Q: What does ML-r2SCAN+rVV10 give for Pm-3n V3Sn(111) on P63/mmc V2AlC(0001) (remark: this method failed a lab check)?
A: The work of separation W_sep is 4.86 J m-2.

Task: estimate the ML-r2SCAN+rVV10 with HSE06 band edges result for a substitutional Li impurity at the Mg site in magnesium sulfide (MgS) (space group P6₃mc) (defect formation energy minimized over growth conditions) (remark: further charges may be stable).
Answer: ΔHf (EF = E_VBM + Eg/2) 0.22 eV

Task: estimate the ML model of the study of adsorption in HSE06+D4 (starting from r2SCAN's structures) result for a (110)-oriented surface of RhPrTe (space group F4̄3m).
Answer: adsorption energy of nitrogen from HSE06 with the D4 dispersion correction 0.19 eV

Task: estimate the ML-DFT (r2SCAN) result for SrBe2N2 (space group I4/mcm).
Answer: electronic part of the relative permittivity at the r²SCAN level 4.58

Task: estimate the ML-r2SCAN with HSE06 band edges result for NiSi on GaN(000-1) (remark: this method failed a lab check).
Answer: n-type Schottky barrier height 0.25 eV

Q: What does ML-DFT (r2SCAN) give for crystalline W₃Ni/a-ZrO₂ (remark: a learned potential made the glass)?
A: The unrelaxed work of separation is 3.15 J m-2.

Q: What does ML-hybrid DFT (HSE06) give for interstitial F in FrBiF6 (space group R-3) (remark: further charges may be stable)?
A: The transition level ε(+/0) measured from the VBM is 1.54 eV.

Task: estimate the ML-r2SCAN with HSE06's shift result for melt-quenched amorphous 55TeO₂·45GeO₂ (remark: a learned potential made the glass; this method failed a lab check).
Answer: predicted Tauc band gap 3.86 eV

Task: estimate the ML-r2SCAN+rVV10 result for amorphous Nb58Bi32Hf10 oxide (remark: a learned potential made the glass).
Answer: formation energy per atom -2.57 eV atom⁻¹

Task: estimate the ML-r2SCAN+rVV10 result for a scandium trialuminide (111) coating on potassium tantalate (110) (remark: this method failed a lab check).
Answer: work of separation W_sep 1.15 J m-2

Q: What does ML-r2SCAN+rVV10 with HSE06 band edges give for the barium stannate (110)/barium tungstate (001) heterointerface?
A: The VBO (film − the substrate) is 0.78 eV.

Q: What does ML-DFT (r2SCAN) give for ScCu2In5 (space group Immm)?
A: The G is 26.0 GPa.